AlGaAs₂(001) [zincblende (100)]/CaSe(100), fit 2 was studied in ML-r²SCAN+rVV10 (remark: this method failed a lab check), where its work of separation equals 0.62 J m⁻².
Within ML-HSE, orthorhombic Cs3 F12 K1 Th2 (Pbam, no. 55) is found to have an ε∞ of 2.22.